formula  theory  VBO (BN − GaAs) [eV]
zinc-blende BN(110)/cubic GaAs(100), fit 2  ML-r2SCAN+rVV10 with HSE06 band edges  -3.04